Calculated results with some random noise added

{"compound": "Ge-I", "system": "B_Ge-Li_i pair", "method": "approximate HSE06", "E_B (neutral) [eV]": 1.36}
{"compound": "polar orthorhombic HfO2", "system": "Mg on Hf's site next to Si on Hf's site", "method": "approximate HSE06", "remark": "the host may rearrange around Mg_Hf–Si_Hf(0); the host may rearrange around Mg_Hf(0)", "binding energy associated with Mg_Hf(0) + Si_Hf(0) → Mg_Hf–Si_Hf(0) [eV]": 1.79}
{"compound": "alpha-quartz SiO2", "space_group": "P3221", "system": "sodium interstitial beside a hafnium atom occupying a silicon site", "method": "approximate HSE06", "remark": "the host may rearrange around Hf_Si–Na_i(-1)", "+1/-1 charge-state transition energy above the VBM [eV]": 6.13}
{"compound": "Hf0.5Zr0.5O2 in hafnia's polar orthorhombic form, with Hf and Zr in alternate (001) planes", "system": "nearest-neighbour pair of an extra H atom between lattice sites and W substituting for Hf", "method": "approximate HSE06", "0/-1 thermodynamic level (from VBM) [eV]": 4.05}
{"compound": "zinc-blende GaAs", "system": "H_i defect adjacent to the H interstitial", "method": "approximate HSE06", "complex binding energy, H_i(-1) + H_i(+1) → H_i–H_i(0) [eV]": 2.59}
{"compound": "α-Al2O3", "system": "F_O-La_Al pair", "method": "approximate HSE06", "remark": "some electrons of F_O–La_Al(-2) may be the host's own", "stabilization energy of the pair in F_O(-1) + La_Al(0) + e⁻ → F_O–La_Al(-2) [eV]": 2.38}
{"compound": "wurtzite AlN", "system": "Zn_Al substitution beside Ge replacing an Al atom", "method": "approximate HSE06", "ε(+1/0) − E_V [eV]": 0.63}
{"compound": "TiC", "space_group": "Fm-3m", "system": "silicon hopping via vacancies, rock-salt, on Ti's site, paired with a vacancy of Ti", "method": "approximate r2SCAN", "remark": "The C atoms round a vacancy of Ti can bond to each other in many ways, of which a search meets only some", "migration energy (in all three dimensions) [eV]": 6.26}
{"compound": "zircon, ZrSiO4", "system": "N replacing an O atom", "method": "approximate HSE06", "remark": "the host may rearrange around N_O(+4)", "energy of the +4/+2 transition above the valence band top [eV]": 1.06}
{"compound": "In0.5Ga0.5As, with In and Ga in alternate (001) planes (the real alloy is mostly random)", "system": "Si on Ga's site next to a vacancy of As", "method": "approximate HSE06", "pair binding energy (Si_Ga(+1) + v_As(+1) → Si_Ga–v_As(+2)) [eV]": -0.81}
{"compound": "rutile TiO2", "system": "H interstitial beside a vacant Ti site", "method": "approximate HSE06", "remark": "sensitive to the host's soft mode; the host may rearrange around v_Ti–H_i(0); the host may rearrange around v_Ti(0)", "neutral-state association energy [eV]": 2.25}
{"compound": "bixbyite Y2O3", "system": "complex of hafnium on the yttrium site and a hafnium atom occupying an yttrium site", "method": "approximate HSE06", "binding energy for E_F pinned at mid-gap [eV]": -0.52}
{"compound": "wurtzite GaN", "system": "Sn on Ga's site next to Sn on Ga's site", "method": "approximate HSE06", "remark": "at or just beyond a band edge in HSE06", "ε(+1/0) − E_V [eV]": 3.08}
{"compound": "GaSb", "space_group": "F-43m", "system": "Br migration by the interstitial mechanism, zinc-blende, charge +1", "method": "approximate HSE06", "remark": "The final single points moved r2SCAN's barrier by -0.14 eV, so it depends on the k-points, or on which electronic state a run finds", "migration enthalpy (in all three dimensions) [eV]": 0.92}
{"compound": "monoclinic ZrO2", "system": "Ge at a site normally held by Zr as a nearest neighbour of a single N atom replacing O", "method": "approximate HSE06", "remark": "the host may rearrange around Ge_Zr–N_O(+7); Ge_Zr–N_O(+7) may not be converged; Ge_Zr–N_O(+5) has rearranged away from the named sites", "+7/+5 charge-state transition energy above the VBM [eV]": -0.16}
{"compound": "c-Si", "system": "P_Si-Si_i pair", "method": "approximate HSE06", "remark": "P_Si–Si_i(0) has rearranged away from the named sites; P_Si–Si_i(-1) has rearranged away from the named sites", "0/-1 charge-state transition energy above the VBM [eV]": 0.83}